CuMg2InS4 (I-42m) by ML-r2SCAN meta-GGA => hole effective mass 2.53 m_0
Rb6SnAs2Pb4Se12 (Pmm2, #25) by ML-r2SCAN+rVV10 => hole effective mass 1.22 m_0
La2Cd7Se7S5 (P4bm, #100) by ML-r2SCAN meta-GGA => hole effective mass 1.20 m_0
KRb3Al4N6 (C2/m, #12) by ML-r2SCAN+rVV10 => hole effective mass 1.75 m_0